Estimated by a model fitted to DFT

{"formula": "film of tetragonal Rb2HgO2(110) on P-AuBr(001)", "xc": "surrogate r²SCAN+rVV10", "work of separation [J/m²]": 0.23}
{"formula": "film of ZrSi2-type HfGe2(010) on orthorhombic SrZrO3(010)", "xc": "surrogate r²SCAN+rVV10", "remark": "this method failed a lab check: work of separation", "work of separation [J/m²]": 1.41}